Surrogate-model predictions

ML-predicted r2SCAN+rVV10 run on Hf5Al3N(10-11) on top of Mo(111) finished: W_sep = 4.06 J/m2
ML-predicted r2SCAN+rVV10 run on LiZn(110) on top of ZrS(001) finished: W_sep = 0.92 J/m2
ML-predicted r2SCAN+rVV10 run on NbIr3(110) on top of V3Ge(110) finished: W_sep = 7.01 J/m2
ML-predicted r2SCAN+rVV10 run on P63/mmc MnTe(0001) on Fm-3m PbS(100) finished: W_sep = 0.34 J/m2
ML-predicted r2SCAN+rVV10 run on KCl(100) on top of Ca3SnO(100) finished: W_sep = 0.4 J/m2
ML-predicted r2SCAN+rVV10 run on I41/a CaWO4(001) on R-3m SnSb2Te4(0001) finished: W_sep = 0.26 J/m2
ML-predicted r2SCAN+rVV10 run on Tl(0001) on AlN(11−20) (wurtzite structure) (remark: this method failed its lab check) finished: W_sep = 0.68 J/m2
ML-predicted r2SCAN+rVV10 run on Lu2Si2O7(110) on top of RbLaO2(0001) finished: W_sep = 0.27 J/m2
ML-predicted r2SCAN+rVV10 run on LaPd3(110) on top of Zn2SnO4(001) [spinel (100)] (remark: this method failed a lab check: work of separation) finished: W_sep = 2.48 J/m2
ML-predicted r2SCAN+rVV10 run on Sr2Nb5O9(001) on top of Pt2B(0001) finished: W_sep = 2.02 J/m2
ML-predicted r2SCAN+rVV10 run on RbF(100) on top of La2Si2O7(001) finished: W_sep = 0.71 J/m2
ML-predicted r2SCAN+rVV10 run on Pd(100) on top of TiRu(100) finished: W_sep = 5.46 J/m2
ML-predicted r2SCAN+rVV10 run on CuS2(110) on top of HfB2(0001) finished: W_sep = 4.87 J/m2
ML-predicted r2SCAN+rVV10 run on Nb3B4(001) on top of Ru(0001) finished: W_sep = 4.93 J/m2
ML-predicted r2SCAN+rVV10 run on Ti3AlN(110) on top of BaZnO2(01-12) (remark: this method failed a lab check: work of separation) finished: W_sep = 2.82 J/m2
ML-predicted r2SCAN+rVV10 run on W2C(101) on top of PrH2(111) finished: W_sep = 2.9 J/m2
ML-predicted r2SCAN+rVV10 run on La4Ti3O12(0001) on top of NiF2(101) finished: W_sep = 1.03 J/m2
ML-predicted r2SCAN+rVV10 run on RhSi(110) on top of Co2MnSi(110) finished: W_sep = 3.51 J/m2
ML-predicted r2SCAN+rVV10 run on Nb3Te(111) on top of hexagonal ZnS(0001)A (remark: this method failed a lab check: work of separation) finished: W_sep = 2.4 J/m2
ML-predicted r2SCAN+rVV10 run on LaSF(101) on top of ZrOS(100) finished: W_sep = 1.49 J/m2
ML-predicted r2SCAN+rVV10 run on hexagonal La(0001) on top of CoSi2(110) finished: W_sep = 3.34 J/m2
ML-predicted r2SCAN+rVV10 run on P42/mnm SnO2(100) on Fm-3m CaSe(100) finished: W_sep = 0.55 J/m2
ML-predicted r2SCAN+rVV10 run on TiIr3(111) on top of LaPt2(111) finished: W_sep = 4 J/m2
ML-predicted r2SCAN+rVV10 run on ZrPtGe(100) on top of Hf3Te2(001) finished: W_sep = 1.59 J/m2
ML-predicted r2SCAN+rVV10 run on Zr5Te4(110) on top of Mo2C(111) finished: W_sep = 2.28 J/m2
ML-predicted r2SCAN+rVV10 run on TmOI(001) on top of BP(110) finished: W_sep = 0.2 J/m2
ML-predicted r2SCAN+rVV10 run on P4/mbm Ta3B2(100) on Pnma Pt2Ge3(100) finished: W_sep = 5.74 J/m2
ML-predicted r2SCAN+rVV10 run on MnGa(001) on top of Ni3C(10-14) finished: W_sep = 4.29 J/m2
ML-predicted r2SCAN+rVV10 run on Im-3m W(111) on P-3m1 Ag2BaS2(0001) (remark: this method failed a lab check: work of separation) finished: W_sep = 2.81 J/m2
ML-predicted r2SCAN+rVV10 run on α-W(111) on top of MgPd(111) finished: W_sep = 4.76 J/m2
ML-predicted r2SCAN+rVV10 run on Cu3Ge(001) on top of TaN(11-20) (P-6m2) finished: W_sep = 2.96 J/m2
ML-predicted r2SCAN+rVV10 run on MnF2(100) on top of CaS(100) finished: W_sep = 0.63 J/m2